# Estimates from a network trained on simulations for materials that may not exist (not simulated directly)

According to ML-r²SCAN+rVV10 with HSE06 band edges, a film of Sn(100) on rock salt-structured BaO(110) has an electron barrier of 0.4 eV.
According to ML-r²SCAN with hybrid band edges, the interface between a-Ta₂Zr₂O₉ and GaN (remark: a learned potential made the glass; this method failed a lab check) has an electron barrier of 1.3 eV.
According to ML-r2SCAN, a Rb₂Li₂SnO₄(010) slab in P1̄, No. 2 has an ionization potential of 3.7 eV.
At the ML-r²SCAN+rVV10 level, K₄HgBr₆ in P4/mnc, No. 128 shows an electron effective mass of 0.6 m_e.
At the ML-r²SCAN+rVV10 with HSE06 band edges level, a film of Ta(110) on Si₃N₄(0001) (β-silicon nitride type) shows an electron barrier of 3.5 eV.
According to ML-r²SCAN+U, ZnSeTiF₅ in P1̄, No. 2 (at 300 K) has an isotopically pure lattice thermal conductivity of 2.1 W/(m K).
According to ML-r2SCAN, ZrNiAlIn in F4̄3m, No. 216 has a plasma frequency of 3.0 eV.
According to ML-r²SCAN+rVV10, melt-quenched amorphous La₃₀.₈Zr₇.₇O₆₁.₅ (remark: a learned potential made the glass) has a formation energy of -3.7 eV/atom.